{"compound": "tetragonal AgIn4GaSe8", "space_group": "P-42m", "system": "300 K", "method": "ML-r²SCAN+rVV10", "isotopically pure κph [W/m-K]": 1.70}
{"compound": "Sr2MnZrO6", "space_group": "P21/c", "system": "at 300 K", "method": "ML-r²SCAN+U", "isotopically pure κph [W/m-K]": 4.0}
{"compound": "tetragonal Ag2BeSiS4", "space_group": "I-4", "method": "ML-r²SCAN+rVV10", "isotope-pure κph at T = 300 K, averaged over directions (BTE, r2SCAN) [W/m-K]": 1.22}
{"compound": "Rb3Cr7O12", "space_group": "C2/m", "system": "at 300 K", "method": "ML-r²SCAN+rVV10", "isotopically pure κph [W/m-K]": 13.7}
{"compound": "monoclinic AgAl(WS4)2", "space_group": "C2/m", "system": "300 K", "method": "ML-r²SCAN+U", "isotopically pure κph [W/m-K]": 2.29}
{"compound": "Pr2ZrSe5", "space_group": "Pnma", "system": "at 300 K", "method": "ML-r²SCAN+rVV10", "isotopically pure κph [W/m-K]": 1.96}
{"compound": "orthorhombic BaPdSc2O6", "space_group": "Cmcm", "system": "300 K", "method": "ML-r2SCAN meta-GGA", "isotopically pure κph [W/m-K]": 8.5}
{"compound": "Al2Zn2Ag5SbS9", "space_group": "Cmc21", "system": "temperature: 300", "method": "ML-r²SCAN+rVV10", "isotope-pure κph at T = 300 K, averaged over directions (BTE, r2SCAN) [W/m-K]": 0.54}
{"compound": "tetragonal NaCa2AgP2", "space_group": "I-4m2", "system": "300 K", "method": "ML-r2SCAN meta-GGA", "isotopically pure κph [W/m-K]": 1.60}
{"compound": "monoclinic KAg(TeO4)2", "space_group": "C2/m", "method": "ML-r2SCAN meta-GGA", "isotope-pure κph at T = 300 K, averaged over directions (BTE, r2SCAN) [W/m-K]": 3.4}
{"compound": "trigonal CaZn15S16", "space_group": "P3m1", "system": "300 K", "method": "ML-r²SCAN+rVV10", "isotopically pure κph [W/m-K]": 12.9}
{"compound": "tetragonal Gd2IrO5", "space_group": "P4/ncc", "system": "300 K", "method": "ML-r²SCAN+rVV10", "isotopically pure κph [W/m-K]": 5.0}
{"compound": "rhombohedral DySi8O", "space_group": "R-3m", "system": "temperature: 300", "method": "ML-r2SCAN meta-GGA", "isotope-pure κph at T = 300 K, averaged over directions (BTE, r2SCAN) [W/m-K]": 29.7}
{"compound": "In7AlAs8", "space_group": "P1", "method": "ML-r2SCAN meta-GGA", "isotope-pure κph at T = 300 K, averaged over directions (BTE, r2SCAN) [W/m-K]": 13.7}
{"compound": "orthorhombic Ba5In4Te4S7", "space_group": "Imm2", "system": "temperature: 300", "method": "ML-r²SCAN+rVV10", "isotope-pure κph at T = 300 K, averaged over directions (BTE, r2SCAN) [W/m-K]": 1.21}
{"compound": "tetragonal DyZnAsO", "space_group": "P4/nmm", "method": "ML-r2SCAN meta-GGA", "isotope-pure κph at T = 300 K, averaged over directions (BTE, r2SCAN) [W/m-K]": 5.6}
{"compound": "Cd2Sn2AsP3", "space_group": "P63cm", "system": "temperature: 300", "method": "ML-r²SCAN+rVV10", "isotope-pure κph at T = 300 K, averaged over directions (BTE, r2SCAN) [W/m-K]": 13.5}
{"compound": "monoclinic Pb2S3", "space_group": "P21/c", "system": "300 K", "method": "ML-r2SCAN meta-GGA", "isotopically pure κph [W/m-K]": 0.74}
{"compound": "monoclinic LiFeW2O8", "space_group": "C2/c", "system": "300 K", "method": "ML-r²SCAN+U", "isotopically pure κph [W/m-K]": 3.6}
{"compound": "Ba3ZnGa4SiAs8", "space_group": "C2", "system": "temperature: 300", "method": "ML-r2SCAN meta-GGA", "isotope-pure κph at T = 300 K, averaged over directions (BTE, r2SCAN) [W/m-K]": 1.52}
{"compound": "trigonal Sr2YMgCu3Te6", "space_group": "P-3m1", "system": "300 K", "method": "ML-r²SCAN+rVV10", "isotopically pure κph [W/m-K]": 1.53}
{"compound": "monoclinic AgBe2GaTe4", "space_group": "C2/c", "method": "ML-r²SCAN+rVV10", "isotope-pure κph at T = 300 K, averaged over directions (BTE, r2SCAN) [W/m-K]": 3.9}
{"compound": "monoclinic ordered Ba1.5Ca0.5LiInGe2", "space_group": "Cc", "system": "temperature: 300", "method": "ML-r2SCAN meta-GGA", "isotope-pure κph at T = 300 K, averaged over directions (BTE, r2SCAN) [W/m-K]": 1.25}
{"compound": "orthorhombic barium chromate(VI)", "space_group": "Cmcm", "system": "300 K", "method": "ML-r2SCAN meta-GGA", "isotopically pure κph [W/m-K]": 1.55}